ML estimates for real and hypothetical materials (not simulated directly):

Compound; Symmetry; System; Functional; Result
Sn3WNb12; Pmmm, orthorhombic; -; ML-r2SCAN meta-GGA; Fermi velocity vF (rms) 2.28 ×10⁵ m/s
NiRh5Fe2; I4/mmm, tetragonal; -; ML-r2SCAN meta-GGA; stiffness coefficient c44 156.3 GPa
ZrEr3N4; Cmmm, orthorhombic; -; ML-r2SCAN meta-GGA; R at λ = 450 nm 21.8 %
ScPt2GaAl2; P-3m1; -; ML-r2SCAN meta-GGA; minimum plasma frequency 5.35 eV
Sr3S2F2; I2_13, cubic; -; ML-r²SCAN + SOC; conduction-band spin-splitting coefficient α 0.0663 eV Å
Sn4Se3Te; Pm; -; ML-r²SCAN+rVV10; density of states effective mass of holes 0.64 m_e
La2Rh2Sb; P4/mbm; -; ML-r2SCAN meta-GGA; E_coh 5.20 eV per atom
Ga2CrAs3Se4S6; P-1, triclinic; absolute temperature 300 K; ML-r²SCAN+rVV10; median lifetime of the phonons responsible for heat conduction 16.1 ps